- SiW on amorphous HfO2: ML-DFT-r2SCAN (remark: a learned potential made the glass; this method failed a lab check) effective work function 3.98 eV
- monoclinic Ca(SeH)Br (C2/m, monoclinic): ML-r²SCAN+rVV10 hole mass 1.57 m_e
- β-NaFeO2-type LiGaO2(010) with a CuAu(101) overlayer: ML-r²SCAN+rVV10 with HSE06 band edges electron barrier 1.99 eV
- amorphous Sb25Ga15S60: an ML model of a learned potential density 3.87 g/cm³
- Li(110) on GaSb(110), lattice match 3: ML-r²SCAN+rVV10 with HSE06 band edges (remark: this method failed a lab check) electron barrier 0.32 eV
- triclinic C24H18BrCo2KO8 (P-1, triclinic): ML-r²SCAN+rVV10 hole mass 28.5 m_e
- monoclinic K2GeOS2 (C2/m, monoclinic): ML-DFT-HSE06 predicted band gap 4.09 eV
- TiSiOF6 (P21/c): ML-r²SCAN+rVV10 mean electron mass 29 electron masses
- C2/m TaSb2(10-1) on Pbca HfO2(010): ML-r²SCAN+rVV10 (remark: this method failed a lab check) work of separation 0.67 J/m²
- orthorhombic BaCaOS (Cmcm, orthorhombic): ML-DFT-r2SCAN energy of formation -2.67 eV per atom
- monoclinic Na4SiAsSe2S3 (C2/c, monoclinic): ML-HSE06+D3 predicted band gap 2.51 eV
- P3121 GaPO4(0001) on Fd-3m Ge(110), fit 2: ML-r²SCAN+rVV10 (remark: this method failed a lab check) work of separation 1.41 J/m²
- orthorhombic Rb2Ga7Se (Pca21, orthorhombic): ML-r²SCAN+rVV10 predicted band gap 0.00 eV
- Ba6RuTe2 (Fm-3m): ML-r²SCAN+rVV10 plasma frequency 1.84 eV
- amorphous Te-Se-Ge (7 at.% Se and 6 at.% Ge, balance Te): ML-r²SCAN with HSE06's shift (remark: a learned potential made the glass; this method failed a lab check) predicted Tauc gap 0.52 eV
- Si0.6875Ge0.3125/Si0.125Ge0.78125Sn0.09375 on InP(001): ML-HSE06 + SOC (remark: this method failed a lab check) electron barrier from the first layer into the second 0.33 eV